ML-r2SCAN+rVV10 with HSE06 band edges gives silver metasilicate (010) covered by RbHoS2 (10-14), fit 2 (remark: 4f levels left out) a VBO (film relative to the substrate) of 0.4 eV.